Surrogate-model predictions

| formula | method | remark | work of separation [J/m^2] |
|---|---|---|---|
| Tl(0001)/WO₂(111) | ML-r2SCAN+rVV10 | this method has passed no lab check, and failed one on pairs that react | 0.8 |
| CuAu(101) on Mo-ended Mo3Si(001) (A15 structure) | ML-r2SCAN+rVV10 | this method has passed no lab check, and failed one on pairs that react | 3.2 |
| Y(0001) on MoN(10−11) (δ-MoN structure) | ML-r2SCAN+rVV10 | this method has passed no lab check, and failed one on pairs that react | 3.5 |
| tetragonal Zr₉S₂(001) grown on tetragonal Zr₃GeO₈(001) | ML-r2SCAN+rVV10 | this method failed a lab check: work of separation | 2.8 |
| orthorhombic Ti₆Ge₅(011) grown on trigonal TiTe₂(0001) | ML-r2SCAN+rVV10 | - | 1.5 |
| hexagonal CuScO₂(11-20) grown on cubic PbTiO₃(110) | ML-r2SCAN+rVV10 | - | 1.6 |
| tetragonal TiAlN₂(001) [rock salt (100)] grown on tetragonal PrSF(001) | ML-r2SCAN+rVV10 | this method failed a lab check: work of separation | 1.3 |
| tetragonal Pd₄Se(001) grown on hexagonal Re(10-11) | ML-r2SCAN+rVV10 | - | 5.1 |
| P-6m2 LiPd(10-11) on Fd-3m PrMg2(111) | ML-r2SCAN+rVV10 | - | 2 |
| rhombohedral AgScO₂(01-12) grown on cubic SiGe(110) | ML-r2SCAN+rVV10 | - | 1.5 |
| Bi(0001)/Nb₂C(01−11) | ML-r2SCAN+rVV10 | this method has passed no lab check, and failed one on pairs that react | 1.5 |
| orthorhombic Ru₂Si(010) grown on antifluorite Na₂O(110) | ML-r2SCAN+rVV10 | this method failed a lab check: work of separation | 1.7 |
| Pm-3m BaSnO3(100) on P-4m2 InGaAs2(100) [zincblende (110)] | ML-r2SCAN+rVV10 | - | 1 |
| tetragonal CuAl₂(110) grown on trigonal HfS₂(0001) | ML-r2SCAN+rVV10 | this method failed a lab check: work of separation | 0.6 |
| fcc Rh(111) grown on tetragonal Ni₂B(110) | ML-r2SCAN+rVV10 | - | 4.4 |
| Fm-3m NbC(100) on C2/m Sc2Si2O7(110) | ML-r2SCAN+rVV10 | this method failed a lab check: work of separation | 1.3 |